These calculated values have been blurred a little, so none is exact

β-Si3N4 (P63/m), V_Si-O_i pair by approximate HSE06 (remark: v_Si–O_i(-2) can rearrange into a lower defect; v_Si–O_i can rearrange into a lower defect) => -2/-3 ionization level above the VBM 2.9 eV
rhombohedral LaAlO3 (R-3c), Si_Al-V_La pair by approximate HSE06 (remark: the host may rearrange around Si_Al–v_La(0)) => transition level for 0/-1 relative to the VBM 0.82 eV
4H-SiC, B at a C site paired with Cl at a C site by approximate HSE06 => thermodynamic charge transition level (-1/-2) from the valence band 2.67 eV
polar orthorhombic HfO2, complex of substitutional lanthanum on the hafnium sublattice and tantalum at a hafnium site by approximate HSE06 => energy of the -1/-3 transition above the valence band top 5.12 eV
crystalline InGaZnO4, with Ga and Zn ordered in rows, O interstitial beside Sn substituting for In by approximate HSE06 => +2/+1 charge-state transition energy above the VBM 0.3 eV
B4 ZnO, nearest-neighbour configuration of substitutional Al on the Zn site and the Ag_Zn substitutional defect by approximate HSE06 => ε(+1/0) above the valence band maximum 0.79 eV
wurtzite AlN (P63mc), Mg substituting for Al and C at a site normally held by N side by side by approximate HSE06 => thermodynamic -1/-2 level above the valence band 2.79 eV
α-Al2O3 (R-3c), single N atom replacing O in the first coordination shell of Ga at a site normally held by Al by approximate HSE06 (remark: Ga_Al–N_O(+4) may not be converged) => ε(+4/+3) referenced to the valence band edge 0.34 eV
α-quartz SiO2, C on O's site next to Ga on Si's site by approximate HSE06 (remark: C_O–Ga_Si can rearrange into a lower defect) => energy of the 0/-1 transition above the valence band top 4.02 eV
β-Ga2O3 (C2/m), nearest-neighbour pair of substitutional Al on the Ga site and the Li-on-Ga substitution by approximate HSE06 => E(+1/0) − E_VBM 1.03 eV
cubic ZnS, vacant Zn site next to a vacancy on the Zn site by approximate HSE06 (remark: v_Zn–v_Zn(-4) is lower with its parts further apart; v_Zn–v_Zn(-4) may not be converged; v_Zn–v_Zn can rearrange into a lower defect) => ε(-3/-4) − E_V 2.56 eV
baddeleyite (ZrO2), Ga on Zr's site next to Mg on Zr's site by approximate HSE06 (remark: the host may rearrange around Ga_Zr–Mg_Zr(-1)) => transition level above valence band (-1/-3) 1.71 eV
2H-MoS2, complex of C in place of one S atom and Ta in place of one Mo atom by approximate HSE06 => energy of the -1/-2 transition above the valence band top 1 eV
wurtzite GaN (P63mc), carbon substituting for gallium by approximate HSE06 => +2/+1 level relative to the VBM 0.19 eV
HfZrO4 (Pc), substitutional Al on the Hf sublattice, an ordered alloy by approximate HSE06 (remark: the host may rearrange around Al_Hf(+1)) => transition level above valence band (+1/0) 0.16 eV
bixbyite In2O3, complex of Zn substituting for In and one Zr atom in place of a host In atom at nearest-neighbour separation by approximate HSE06 => transition level above valence band (+2/+1) 0.21 eV
CuAu-I ordered InGaAs2 (P-4m2), Ga monovacancy with Te substituting for As as its nearest neighbour, an ordered alloy by approximate HSE06 => -1/-2 ionization level above the VBM 0.06 eV
BN (F-43m), C substituting for B directly beside C on the B sublattice by approximate HSE06 => transition level for +2/+1 relative to the VBM 3.87 eV
zinc-blende InP (F-43m), N_P-Sn_In pair by approximate HSE06 => transition level above valence band (+1/0) 1.39 eV
hafnon (HfSiO4), H interstitial directly beside Al substituting for Si by approximate HSE06 => transition level above valence band (+1/0) -0.02 eV